These calculated values have been blurred a little, so none is exact

approximate r2SCAN run on hexagonal La2O3, -1 state of O-site N with an adjacent O vacancy (remark: At the highest saddle the closed shell isn't the lowest electronic state) finished: kinetic barrier to long-range diffusion (within the (0 0 1) plane) = 1.96 eV
approximate r2SCAN run on wurtzite GaN, Na interstitial [+1] finished: diffusion barrier (along [0 0 1]) = 2.89 eV
approximate HSE06 run on YF3 in Pnma, diffusing O interstitials, q = -2, orthorhombic finished: kinetic barrier to long-range diffusion (within the (1 0 0) plane) = 0.65 eV
approximate r2SCAN run on zircon, ZrSiO4, mobile interstitial Ar, q = 0 (remark: In r2SCAN a form with the displaced host atom further from the guest, or the host further rearranged, lies up to 0.2 eV below the lowest compact form) finished: rate-limiting migration barrier (along [0 0 1]) = 0.11 eV
approximate r2SCAN run on Ga2O3 in C2/m, +3 state of diffusing Cr interstitials, β-phase, unpaired electrons: 3 (remark: In r2SCAN a form with the displaced host atom further from the guest, or the host further rearranged, lies up to 0.3 eV below the lowest compact form; By the program's test, r2SCAN's top is a crossing of two electronic states, and not a smooth saddle) finished: energy barrier for diffusion (excluding formation) (along [0 0 1]) = 1.37 eV
approximate r2SCAN run on SnO, vacancy-mediated Cl_O (V_O partner) [+1], tetragonal finished: diffusion barrier (within the (0 0 1) plane) = 1.42 eV
approximate r2SCAN run on fcc Pt, Zr_Pt-V_Pt pair finished: migration barrier (in all three dimensions) = 1.52 eV
approximate r2SCAN run on ZnO, Al_Zn bound to a nearest-neighbour Zn vacancy in charge state -1, wurtzite finished: energy barrier for diffusion (excluding formation) (within the (0 0 1) plane) = 1.68 eV
approximate r2SCAN run on MoS2 in P63/mmc, Pt migration by the interstitial mechanism, bulk 2H, charge 0 (remark: r2SCAN's barrier changed by -0.10 eV from the smaller supercell to the larger, so it may not be converged in the cell's size) finished: long-range migration barrier (within the (0 0 1) plane) = 1.1 eV
approximate r2SCAN run on anatase TiO2, Y(Ti) diffusing via V(Ti) [-5] (remark: The guest and the vacancy have formal charges of one sign, so they may repel, and be kept together only by the definition) finished: energy barrier for diffusion (excluding formation) (along [0 1 0]) = 2.51 eV
approximate HSE06 run on Si2N2O in Cmc21, N-site As with an adjacent N vacancy in the +1 charge state, orthorhombic (remark: The program warned of excitonic_instability at the lowest form or on the highest hop, so an electronic state may not be the lowest; At the highest saddle the closed shell isn't the lowest electronic state) finished: activation energy for migration (along [0 0 1]) = 5 eV
approximate r2SCAN run on rock-salt MgO, S atom at an interstitial site, q = +2 finished: kinetic barrier to long-range diffusion (within the (1 1 1) plane) = 0.88 eV